Estimates, from a fitted model

SbN3O7 (P-1) (RT): ML-estimated forbidden gap = 2.80 electronvolts

Zn<sub>6</sub>Cl<sub>2</sub>O<sub>5</sub> (RT): ML-estimated forbidden gap = 4.84 electronvolts